According to ML-HSE06+SOC, the CdSeTe (31.25% Te)/MgSTe (56.25% Te) heterojunction, strained to ZnTe (001) (remark: this method failed a lab check) has a hole barrier from the first layer into the second of 0.4 eV.

According to ML-r2SCAN with HSE06's shift, amorphous 62HfO2–31ZrO2–7WO3 (mol%) (remark: a learned potential made the glass; this method failed a lab check) has a predicted Tauc gap of 4.5 eV.

According to ML-r2SCAN+U, a neutral Sc vacancy in ScU3O10 [P-1] (Sc-rich) has a formation energy of 10.8 eV.

According to ML-r2SCAN with HSE06 band edges, interstitial N in Mg2Ga2PN5 [Pca21] (remark: further charges may be stable) has a transition level above valence band (0/-1) of 2.4 eV.

At the ML-r2SCAN+rVV10 with HSE06 band edges level, the Ba2ZnN2(001) [I4/mmm]/B6As(10-11) [R-3m] heterojunction shows a valence offset (film less substrate) of 1.9 eV.

According to ML-RPBE, the (11-1) facet of monoclinic TiHf2N2 [C2/c, #15] has an adsorption energy of O by RPBE of -3.0 eV.

According to ML-r2SCAN, a crystalline TaWN2/Al2O3 gate stack (remark: a learned potential made the glass; this method failed a lab check) has an effective work function of 4.8 eV.

According to ML-HSE06, the (110) surface of MgSnAs2 [I-42d] (from the bulk band edges) has an ionization potential of 5.5 eV.

At the ML-r2SCAN+rVV10 level, amorphous 34.2Nb2O5–48.3GeO2–17.4TiO2 (mol%) (remark: a learned potential made the glass) shows a Young's modulus of 63 GPa.

According to ML-r2SCAN+U, the (10-2) facet of monoclinic Sc5In5Te4O6 [P21/m, #11] has an ionization potential of 4.3 eV.

According to ML-r2SCAN+rVV10, Sr3GeS4 [Pmm2] has a bulk modulus of 50 GPa.

According to ML-r2SCAN with HSE06 band edges, F on O's site in Sr2YNpO6 [P21/c] (in the growth that favours it most) (remark: further charges may be stable) has a formation energy with Fermi level in mid gap of 0.1 eV.

According to ML-r2SCAN+rVV10 with HSE06 band edges, the interface between CuPd(110) and YPO4(100) has an electron barrier of 4.0 eV.

At the ML-r2SCAN level, the (103) facet of tetragonal Ag2Ta3Si5 [P4/mmm, #123] shows a surface energy of 1.6 J/m2.

According to ML-r2SCAN, Ni3Sc on amorphous Al2O3 (remark: a learned potential made the glass) has a unrelaxed work of separation of 2.6 J/m².

At the ML-HSE06+SOC level, the AlGaP (31.25% Al)/AlGaAs (6.25% Al) heterojunction, strained to GaP (001) (remark: this method failed a lab check) shows an electron barrier from the first layer into the second of 0.1 eV.